According to ML-r²SCAN, BaAlAu (space group Pnma) has a 400–700 nm absorption cross section per volume of a sphere in water in the small-particle limit of 19.7 μm²/μm³.
At the ML-r²SCAN level, AgGaNIn2 (space group P4/nmm) shows a 400–700 nm absorption cross section per volume of a sphere in water in the small-particle limit of 14.1 μm²/μm³.
At the ML-r²SCAN level, MnRh5Sn (space group P4/mmm) shows a 400–700 nm absorption cross section per volume of a sphere in water in the small-particle limit of 11.9 μm²/μm³.
At the ML-r²SCAN level, Mg4Ru7As6 (space group F222) shows a 400–700 nm absorption cross section per volume of a sphere in water in the small-particle limit of 13.6 μm²/μm³.
At the ML-r²SCAN level, K2Zn3Sn (space group P63/mmc) shows a 400–700 nm absorption cross section per volume of a sphere in water in the small-particle limit of 16.9 μm²/μm³.
According to ML-r²SCAN, V4Cu3Zn (space group C2/m) has a 400–700 nm absorption cross section per volume of a sphere in water in the small-particle limit of 10.9 μm²/μm³.
At the ML-r²SCAN level, Au2TaPd3Si4 (space group P-4m2) shows a 400–700 nm absorption cross section per volume of a sphere in water in the small-particle limit of 13.2 μm²/μm³.
According to ML-r²SCAN, Sr2RhSn (space group Amm2) has a 400–700 nm absorption cross section per volume of a sphere in water in the small-particle limit of 26.0 μm²/μm³.
At the ML-r²SCAN level, Sc2AuSn (space group P2_1/m) shows a 400–700 nm absorption cross section per volume of a sphere in water in the small-particle limit of 18.7 μm²/μm³.
According to ML-r²SCAN, CaLa3Rh4O14 (space group R-3m) has a 400–700 nm absorption cross section per volume of a sphere in water in the small-particle limit of 9.3 μm²/μm³.
According to ML-r²SCAN, La6CoRh2Sr (space group R3) has a 400–700 nm absorption cross section per volume of a sphere in water in the small-particle limit of 18.4 μm²/μm³.
At the ML-r²SCAN level, Ba3Ag5Cu6 (space group Immm) shows a 400–700 nm absorption cross section per volume of a sphere in water in the small-particle limit of 26.6 μm²/μm³.